Properties predicted by machine learning for known or invented materials (not calculations).

Compound  Space group  System  Functional  Remark  Result
FeVTe(110) surface  F-43m  -  ML-RPBE  -  adsorption energy of CH3 calculated with the RPBE functional 0.4 eV
Mg2V4O9  Cc  -  ML-r2SCAN+U  -  me* 8 m_e
CaDy7Al50SnPt21(10-11) surface  R-3c  -  ML-r2SCAN meta-GGA  -  electron work function 4.1 eV
Cd0.375Zn0.625Te/MgTe0.6875S0.3125 heterojunction grown on AlSb(001)  -  -  ML-HSE06 with spin–orbit coupling  this method failed a lab check  valence band offset of Zn0.625Cd0.375Te with respect to MgS0.3125Te0.6875 0.8 eV
SiLaTiOxNy glass (Si:La:Ti = 50:41:9, O:N = 79:21)  -  -  ML-r2SCAN meta-GGA  a learned potential made the glass  formation energy per atom (ΔEf) -2.9 eV/atom
hafnium triselenide  P2_1/m  F on the Se site  ML-r2SCAN+rVV10 with HSE06 band edges  further charges may be stable  (+1/0) level relative to the valence band maximum 0.9 eV
EuVO4  I41/a  -  ML-r2SCAN meta-GGA  -  effective mass (holes) 6 m_e
In0.375Al0.625As/AlAs0.625P0.375 on GaAs(110)  -  -  ML-HSE06 with spin–orbit coupling  this method failed a lab check  valence band offset of In0.375Al0.625As with respect to AlAs0.625P0.375 0.6 eV